These calculated values have been blurred a little, so none is exact

[approximate hybrid DFT (HSE06)] ferroelectric orthorhombic HfO₂, vacancy–zirconium defect pair (V_O–Zr_Hf): E(-/2-) - E_VBM = 5.75 eV
[approximate DFT (r2SCAN)] GaAs (F-43m), B migration by the vacancy mechanism, zinc-blende, on Ga's site, paired with a vacancy of Ga, charge -3: migration barrier for 3D percolation = 3.26 eV
[approximate hybrid DFT (HSE06)] theta-Al₂O₃ (C2/m), hafnium–hafnium defect pair (Hf_Al–Hf_Al): E(+/0) - E_VBM = 4.93 eV
[approximate hybrid DFT (HSE06)] fluorite-type CaF₂, interstitial palladium diffusion, 2+ charge state, unpaired electrons: 2 (remark: r2SCAN's barrier changed by -0.37 eV from the smaller supercell to the larger, so it may not be converged in the cell's size): migration barrier for 3D percolation = 2.2 eV